Crystal, Symmetry, Theory, Result
KBiMnBr₆, #163, ML-r²SCAN+U+rVV10, hole mass 11.1 m_e
Co₃ZnPt₄, #123, ML-HSE06, estimated band gap 0.00 eV